Values estimated by a neural network for real and hypothetical materials (not first-principles results):

compound, symmetry, case, method, remark, transition level ε(1+/0) measured from the VBM [eV]
PtS2, R-3m, scandium-on-sulfur substitution, ML-hybrid DFT (HSE06), further charges may be stable, 0.89
Au3SnP7, P2_1/m, oxygen-on-phosphorus substitution, ML-r2SCAN with HSE06 band edges, further charges may be stable, 0.29
MgGeN2, Pna2_1, nitrogen-site vacancy, ML-DD-RSH-CAM, further charges may be stable, 3.45
Mg2SbN3, Cmc2_1, arsenic-on-antimony substitution, ML-DD-RSH-CAM, further charges may be stable, 0.67
MoSi2, P6_222, phosphorus-on-silicon substitution, ML-hybrid DFT (HSE06), further charges may be stable, 0.49
K2UO4, I4/mmm, copper interstitial, ML-DD-RSH-CAM, further charges may be stable, 4.14
Mg4Nb2O9, P-3c1, Al on Mg's site, ML-r2SCAN with HSE06 band edges, further charges may be stable, 4.38
EuHf(PO4)2, C2/m, oxygen-site vacancy, ML-r2SCAN with HSE06 band edges, further charges may be stable, 0.95
ordered ZnTe0.25Se0.75, P-43m, niobium-on-zinc substitution, ML-r2SCAN+rVV10 with HSE06 band edges, further charges may be stable, 1.21
CsSc5S8, C2/m, S vacancy, ML-hybrid DFT (HSE06), further charges may be stable, 2.40
CdGaPS, R3m, copper-on-gallium substitution, ML-r2SCAN with HSE06 band edges, further charges may be stable, 0.19
AgAl5S8, P-4, Zr on Al's site, ML-r2SCAN+rVV10 with HSE06 band edges, further charges may be stable, 1.90